a-Co–Al–Fe–B (58 at.% Co, 19 at.% Al, 17 at.% Fe and 6 at.% B); ML-r2SCAN (remark: a learned potential made the glass; the modulus is about 15% above a fully relaxed glass's); Young's modulus 154 GPa
interface between TiNb and a-HfO₂; ML-r2SCAN (remark: a learned potential made the glass; this method failed a lab check); effective work function 3.65 eV
Ta3GaB8 (P6/mmm); ML-r2SCAN; plasma frequency 5.95 eV
Cu2 O5 Y2 (P4₂/m, no. 84), (110)-oriented surface; ML-r2SCAN; ionization energy 4.20 eV